## monolayer PtTe2 on 1T-TaS2
ML-r2SCAN+rVV10 results
work of adhesion W_adh for rigid separation: 0.32 J/m²

## ZrSiS/ML Sb2Te3 contact
ML-r2SCAN+rVV10 results
work of adhesion W_adh for rigid separation: 0.33 J/m²

## Ir(111)/ML MoSSe (S side down) contact
ML-r2SCAN+rVV10 results
work of adhesion W_adh for rigid separation: 1.41 J/m²

## Co(10-10)/ML HfS2 contact
ML-r2SCAN+rVV10 results
work of adhesion W_adh for rigid separation: 1.44 J/m²

## Td-MoTe2/ML GeS contact
ML-r2SCAN+rVV10 results
work of adhesion W_adh for rigid separation: 0.31 J/m²

## Hf(0001)/ML MoSe2 contact
ML-r2SCAN+rVV10 results
work of adhesion W_adh for rigid separation: 2.11 J/m²

## Sn(101)/ML Bi2Te3 contact
ML-r2SCAN+rVV10 results
work of adhesion W_adh for rigid separation: 0.41 J/m²

## W(111)/ML SnSe2 contact
ML-r2SCAN+rVV10 results
work of adhesion W_adh for rigid separation: 6.38 J/m²

## Re(0001)/ML α-In2Se3 (tetrahedral In down) contact
ML-r2SCAN+rVV10 results
work of adhesion W_adh for rigid separation: 3.04 J/m²

## Pd(110)/ML Sb2Te3 contact
ML-r2SCAN+rVV10 results
work of adhesion W_adh for rigid separation: 2.59 J/m²

## Rh(100)/ML HfS2 contact
ML-r2SCAN+rVV10 results
work of adhesion W_adh for rigid separation: 2.02 J/m²

## VSe2/ML TiS3 contact
ML-r2SCAN+rVV10 results
work of adhesion W_adh for rigid separation: 0.31 J/m²

## TaN(110)/ML MoSe2 contact
ML-r2SCAN+rVV10 results
work of adhesion W_adh for rigid separation: 1.43 J/m²

## monolayer arsenene on Td-WTe2
ML-r2SCAN+rVV10 results
work of adhesion W_adh for rigid separation: 0.26 J/m²

## Pd(111)/ML PbI2 contact
ML-r2SCAN+rVV10 results
work of adhesion W_adh for rigid separation: 1.11 J/m²

## monolayer SnS on Pt3Sn(111)
ML-r2SCAN+rVV10 results
work of adhesion W_adh for rigid separation: 1.67 J/m²

## TiTe2/ML GeSe contact
ML-r2SCAN+rVV10 results
work of adhesion W_adh for rigid separation: 0.33 J/m²

## monolayer WSe2 on In(101)
ML-r2SCAN+rVV10 results
work of adhesion W_adh for rigid separation: 0.39 J/m²

## Cu(110)/ML SnS contact
ML-r2SCAN+rVV10 results
work of adhesion W_adh for rigid separation: 1.42 J/m²

## Cu3Au(111)/ML TiS3 contact
ML-r2SCAN+rVV10 results
work of adhesion W_adh for rigid separation: 1.04 J/m²

## monolayer ZrS3 on Pd(111)
ML-r2SCAN+rVV10 results
work of adhesion W_adh for rigid separation: 1.81 J/m²

## NiSi2(111)/ML InSe contact
ML-r2SCAN+rVV10 results
work of adhesion W_adh for rigid separation: 0.30 J/m²

## Sb(01-12)/ML ZrSe2 contact
ML-r2SCAN+rVV10 results
work of adhesion W_adh for rigid separation: 0.36 J/m²

## Ni(111)/ML HfSe2 contact
ML-r2SCAN+rVV10 results
work of adhesion W_adh for rigid separation: 1.13 J/m²